Estimated by a model fitted to DFT

ML-estimated r2SCAN run on cuprite Cu₂O in Pn3̄m, cubic, calcium interstitial migration, +2 charge state finished: migration barrier = 0.32 eV
ML-predicted HSE06 run on tetragonal ZrO₂ in P4₂/nmc, tetragonal, chromium interstitial migration, neutral finished: migration barrier = 1.84 eV
ML-predicted r2SCAN run on SiC in F-43m, Cr migration by the vacancy mechanism, 3C, on C's site, paired with a vacancy of C, charge +3 finished: migration barrier = 6.3 eV
ML-estimated r2SCAN run on C54 TiSi₂ in Fddd, orthorhombic, diffusion of the Mo_{Si}-V_{Si} complex finished: migration barrier = 1.7 eV